Machine-learning estimates, not calculations

Q: What does ML-estimated r2SCAN+rVV10 give for Fd-3m LaMg2(100) grown on Fddd TiGe2(010)?
A: The work of separation is 2.2 J/m².

Q: What does ML-estimated r2SCAN+rVV10 give for Pnma LaYO3(001) grown on F-43m CdSe(110)?
A: The work of separation is 1.1 J/m².

Task: estimate the ML-estimated r2SCAN+rVV10 result for Pnma MoGe2(001) grown on P3_121 IrGe4(0001).
Answer: work of separation 3 J/m²

Task: estimate the ML-estimated r2SCAN+rVV10 result for P42/mcm AgTaF6(001) on Pmc21 AlGaN2(010) [wurtzite (10-10)].
Answer: work of separation 1.1 J/m²